Surrogate-model predictions

zinc-blende GaAs (F-43m), Mn at a Ga site paired with a Se_As substitution | ML-HSE06 (remark: shallow levels aren't counted) | transition level above valence band (+1/0) 0.04 eV
β-Ga2O3, Ba on Ga's site next to Re on Ga's site | ML-predicted HSE06 (remark: shallow levels aren't counted) | transition level above valence band (+2/+1) 1.82 eV
wurtzite AlN (P63mc), Sn on Al's site next to Zn on Al's site | estimated HSE06 (remark: shallow levels aren't counted) | E(0/-2) − E_VBM 4.97 eV
monoclinic HfO2, Fe on Hf's site next to a vacancy of Hf | ML-HSE06 (remark: shallow levels aren't counted) | transition level above valence band (-1/-2) 2.12 eV
diamond-cubic Ge (Fd-3m), interstitial Mn atom and a single Ge vacancy side by side | surrogate HSE06 (remark: shallow levels aren't counted) | 0/-1 ionization level above the VBM 0.11 eV
θ-Al2O3, silicon on the aluminum site paired with tellurium on the oxygen site | ML-predicted HSE06 (remark: shallow levels aren't counted) | thermodynamic +3/+2 level above the valence band 0.87 eV
bixbyite Y2O3, extra C atom between lattice sites and a vacancy on the O sublattice on neighbouring sites | surrogate HSE06 (remark: shallow levels aren't counted) | -1/-2 charge-state transition energy above the VBM 5.22 eV
fluorite CaF2, interstitial Cr next to interstitial Li | estimated HSE06 (remark: shallow levels aren't counted) | location of ε(+3/+2) above the valence band edge 3.73 eV
α-quartz SiO2, C_O-Fe_i pair | ML-estimated HSE06 (remark: shallow levels aren't counted) | location of ε(+1/0) above the valence band edge 3.69 eV
bixbyite In2O3 (Ia-3), complex of interstitial H and a N interstitial | estimated HSE06 (remark: shallow levels aren't counted) | E(+2/0) − E_VBM 1.43 eV
orthorhombic Si2N2O, Ca_Si-P_O complex | ML-estimated HSE06 (remark: shallow levels aren't counted) | 0/-1 charge-state transition energy above the VBM 2.72 eV
4H-SiC, nearest-neighbor pair of F substituting for C and B in place of one Si atom | ML-predicted HSE06 (remark: shallow levels aren't counted) | +2/+1 level relative to the VBM 1.81 eV
wurtzite GaN, nearest-neighbor pair of Ti replacing a Ga atom and Si replacing a Ga atom | ML-estimated HSE06 (remark: shallow levels aren't counted) | transition level above valence band (+2/+1) 2.35 eV
silicon, Pd on the Si site next to a Ni atom at an interstitial site | ML-estimated HSE06 (remark: shallow levels aren't counted) | +1/0 ionization level above the VBM 0.27 eV
alpha-SnO (P4/nmm), C_Sn-N_O complex | ML-estimated HSE06 (remark: shallow levels aren't counted) | +2/+1 level, VBM-referenced 0.02 eV
zinc-blende AlAs, Cr_i interstitial beside a selenium atom occupying an arsenic site | ML-predicted HSE06 (remark: shallow levels aren't counted) | energy of the +2/+1 transition above the valence band top 0.83 eV